Surrogate-model predictions

zinc-blende SiC, Co–Be defect pair (CoC–BeSi) by surrogate HSE (remark: shallow levels aren't counted) => acceptor ionization energy (−/0) 1.46 eV
monoclinic HfO₂, Na–Lu defect pair (Naᵢ–Lu_Hf) by surrogate HSE => association energy for (Lu_Hf–Naᵢ)[+] from Lu_Hf[0] + Naᵢ[+] (isolated defects minus complex) 0.13 eV
alpha-quartz SiO₂, N–Mg defect pair (Nᵢ–Mg_Si) by ML-HSE (remark: shallow levels aren't counted) => donor ionization energy (0/+) 5.78 eV
Si-I, Ni–C defect pair (Niᵢ–Cᵢ) by ML-HSE => association energy for (Cᵢ–Niᵢ)[0] from Cᵢ[0] + Niᵢ[0] (isolated defects minus complex) 0.88 eV
sapphire (Al₂O₃), K–Zr defect pair (Kᵢ–Zr_Al) by ML-estimated HSE => association energy for neutral pair from neutral constituents (isolated defects minus complex) 1.88 eV
ZrO2 in P42/nmc, In migration by the interstitial mechanism, tetragonal, charge +1 by ML-r²SCAN => migration barrier 1.45 eV